Surrogate-model predictions

ML-estimated HSE06 predicts that W on Hf's site next to W on Hf's site in monoclinic HfO2 (P21/c) (remark: shallow levels aren't counted) has a trap level Et − Ev (+1/0) of 3.57 eV.

ML-HSE06 gives the Ga_C–N_i pair in 4H-SiC (remark: shallow levels aren't counted) a trap level Et − Ev (0/-1) of 2.29 eV.